Estimates, from a fitted model

ML-estimated C44 [GPa]:
Ni2MnO | 80
LiCaF₃ | 45.2
Ti₀.₉₇Ir₀.₀₃B₁.₉₇ | 264
P6/mmm YSi₅ | 43.6
CrCoAs | 74
Rb3B2I9 | 4.48
RbLiSeO₄ | 14.5
Ba₂InO₃I | 22.0
Gd₂Mn₂O₇ | 105
Cu₀.₁₁Ca₀.₈₉O | 69
Gd0.94Ce0.06 | 22.2
Ru₀.₃Ni₀.₇ | 136
Lu₂₆Ru₈Al₉ | 39.3
Nd₀.₉₈Tm₀.₀₂ | 16.2
Fm-3m K2SeI6 | 7.9
In₂SiMo₅ | 91